Surrogate-model predictions

Compound; Functional; Remark; Result
cubic ZrB12(100) grown on cubic ScN(100); ML-predicted r²SCAN+rVV10; this method failed a lab check: work of separation; separation work 3.02 J/m^2
orthorhombic CaAg(001) grown on TiSi2(111) [Fddd]; ML-predicted r²SCAN+rVV10; -; separation work 1.91 J/m^2
pyrochlore Bi2Ru2O7(100) grown on orthorhombic inverse perovskite Sr3SiO(010); ML-predicted r²SCAN+rVV10; this method failed a lab check: work of separation; separation work 2.65 J/m^2
orthorhombic ZrGe2(010) grown on hexagonal WC(10-10); ML-predicted r²SCAN+rVV10; -; separation work 3.61 J/m^2
Ni(001) on MgO(110) (rock salt structure); ML-predicted r²SCAN+rVV10; this method failed a lab check: a work of adhesion's change between two substrates; ideal work of separation (W_sep) 2.36 J/m^2
tetragonal Mo3B2(201) grown on cubic CsCl(100); ML-predicted r²SCAN+rVV10; this method failed a lab check: work of separation; separation work 0.82 J/m^2
face-centered cubic Au(111) grown on cubic Co2MnSi(111); ML-predicted r²SCAN+rVV10; -; separation work 3.17 J/m^2
I-42d CuAlS2(110) on Pnma CaTiO3(001); ML-predicted r²SCAN+rVV10; -; separation work 1.32 J/m^2